Every entry in this file is a machine-learned estimate of what the listed functional would return, not a calculated or measured result. Some random noise has been added.

The estimated r2SCAN functional places the segregation energy (best interface site versus semiconductor bulk, negative values favour pile-up) for a single Pt interstitial at the Gd (hcp)/SiGe (100) interface (remark: an idealized interface) at -4.15 eV.
For the impurity-modified work of separation for the Ag (111)/β-YF3-type YF3 (111) interface after the addition of 5.0 atoms of H per square nanometre (remark: not checked against measurements), the estimated r2SCAN value is 0.1 J m-2.
This section concerns the first-neighbour pair formed by an extra Zn atom on the monolayer and one Ti atom adsorbed on the sheet in 1L-MoSe2, whose binding energy (cost of moving the two defects far apart, all species neutral) in estimated HSE06 is 2.4 eV.
Going by estimated HSE06, the binding energy Eb (neutral pair from neutral constituents, energy cost of separating the pair) for a Ga–H defect pair (Ga_{Ti}–H_{i}) in rutile (titanium dioxide) should be 3.4 eV.
Here the bulk-to-interface transfer energy (dopant energy at the best interface site minus that in the semiconductor) for a single B atom replacing Si sitting between the PdCu3 film and the Si (111) surface (remark: an idealized interface) is given by estimated r2SCAN as -0.89 eV.
For a S-for-N substitution paired with H in an interstitial position in boron nitride (F-43m, No. 216), estimated HSE06 gives the association energy (neutral defects, isolated defects minus complex) as about 0.5 eV.
Applied to the Ag (001)-on-rutile-type IrO2 (101) interface carrying 1.0e15 atoms/cm² of Si (remark: this method has passed no lab check, and failed one on pairs that react), estimated r²SCAN+rVV10 gives the interfacial work of separation (both surfaces relaxed, impurity retained by the one that binds it more strongly) as about 2.10 J m-2.
Turning to a La–S defect pair (La<sub>Ge</sub>–S<sub>i</sub>) in zinc-blende SiGe (F-43m, an ordered alloy), the estimated HSE06 pair binding energy (isolated defects minus complex) for neutral defects amounts to 2.05 eV.
If estimated HSE06 is used for the H_{i}–Fe_{Ge} center in zinc-blende Si0.5Ge0.5 (modeled as an ordered alloy), the resulting binding energy (positive if they attract) (between neutral defects) is about 2.5 eV.
Turning to an interstitial F atom added to a vacant site bordered by one N in substitutional positions in Ge, the estimated HSE06 interstitial binding energy (relative to the existing neutral cluster and a distant neutral interstitial, positive if bound) amounts to 2.01 eV.
Result for the Te_O-Zrᵢ associate in cubic yttrium oxide, estimated HSE06 level, pair binding energy (isolated defects minus complex) for neutral defects: about 0.89 eV.
With estimated r²SCAN+rVV10, the relaxed work of separation for a film of Au (001) on rutile-type SnO2 (100) with 0.18 ML of Cr at the interface (remark: this method failed a lab check: a work of adhesion's change between two substrates) is about 1.3 J m-2.
